Surrogate-model predictions

Mn migration by the interstitial mechanism in GeO2 (P42/mnm) (rutile, charge 0) was studied in ML-estimated r²SCAN, where its migration barrier equals 0.42 eV.
Within ML-estimated HSE, Nb(i) migration in zincblende zinc monosulfide (+1 charge state) is found to have a migration barrier of 1.05 eV.
Zr-vacancy-assisted migration of Zr-site Be in rocksalt zirconium(III) nitride was studied in ML-estimated r²SCAN, where its migration barrier equals 3.12 eV.
O-vacancy-assisted migration of O-site P in tetragonal strontium titanium trioxide (+1 charge state) was studied in surrogate r²SCAN, where its migration barrier equals 1.31 eV.
C(i) migration in β-gallium sesquioxide (+2 charge state) was studied in ML-predicted HSE, where its migration barrier equals 1.34 eV.
Within ML-estimated r²SCAN, S(i) migration in orthorhombic yttrium(III) fluoride (-2 charge state) is found to have a migration barrier of 1.18 eV.
Cl(i) migration in diamond-cubic elemental silicon (-1 charge state) was studied in estimated HSE, where its migration barrier equals 1.23 eV.
Within surrogate r²SCAN, Se migration by the interstitial mechanism in TiO2 (I41/amd) (anatase, charge +4) is found to have a migration barrier of 1.79 eV.
Co(i) migration in 4H-carborundum (+3 charge state) was studied in ML-estimated r²SCAN, where its migration barrier equals 3.01 eV.
Within estimated HSE, B(i) migration in monoclinic zirconium(IV) oxide (-1 charge state) is found to have a migration barrier of 1.74 eV.
As-vacancy-assisted migration of As-site Ga in zincblende aluminium arsenide (-1 charge state) was studied in ML-estimated HSE, where its migration barrier equals 2.7 eV.
Sn(i) migration in ordered zincblende Si0.5Ge0.5 (-1 charge state) was studied in ML-predicted r²SCAN, where its migration barrier equals 1.04 eV.
Within ML-estimated r²SCAN, W(i) migration in bixbyite diindium trioxide (+6 charge state) is found to have a migration barrier of 1.77 eV.
H(i) migration in zincblende indium monophosphide (-1 charge state) was studied in estimated HSE, where its migration barrier equals 1.12 eV.
Within estimated r²SCAN, O-vacancy-assisted migration of O-site Te in hexagonal lanthanum sesquioxide (+2 charge state) is found to have a migration barrier of 2.27 eV.
Within estimated HSE, Re(i) migration in wurtzite zinc monoxide (+3 charge state) is found to have a migration barrier of 1.34 eV.
In(i) migration in bulk 2H-tungsten(IV) selenide (+1 charge state) was studied in surrogate r²SCAN, where its migration barrier equals 1.53 eV.
Within ML-predicted r²SCAN, Re(i) migration in zircon-type ZrSiO4 (+2 charge state) is found to have a migration barrier of 1.19 eV.
Within ML-predicted r²SCAN, C-vacancy-assisted migration of C-site S in rocksalt tantalum(IV) carbide is found to have a migration barrier of 3.6 eV.
Within surrogate HSE, W(i) migration in bixbyite yttrium sesquioxide (neutral) is found to have a migration barrier of 1.86 eV.
Within ML-estimated r²SCAN, Bi(i) migration in wurtzite beryllium monoxide (+3 charge state) is found to have a migration barrier of 2.34 eV.
Within surrogate r²SCAN, In migration by the vacancy mechanism in NiSi2 (Fm-3m) (fluorite-type, on Si's site, paired with a vacancy of Si) is found to have a migration barrier of 1.96 eV.
Sb(i) migration in zincblende cadmium(II) telluride (+3 charge state) was studied in estimated r²SCAN, where its migration barrier equals 1 eV.
Zr migration by the interstitial mechanism in ZnSe (F-43m) (zinc-blende, charge +4) was studied in ML-r²SCAN, where its migration barrier equals 1.75 eV.